Estimated by a model fitted to DFT

We ran ML-r2SCAN+rVV10 on cubic TbHg (110)/cubic HfB12 (110) and found that its work of separation is 3.45 J/m².
When rhombohedral NaHF2 (11-20)/trigonal GaPO4 (10-10) is calculated with ML-r2SCAN+rVV10, the work of separation is 1.14 J/m².
We ran ML-r2SCAN+rVV10 on Im-3m Mo(100) on I-4 Ni3P(110) and found that its work of separation is 4.01 J/m².
We ran ML-r2SCAN+rVV10 on cubic NbO (100)/hexagonal Zr (10-10) and found that its work of separation is 3.4 J/m².